Sc3Nb2KB8Sb (space group P2/c) by ML-r2SCAN -> estimated E_gap 0.00 eV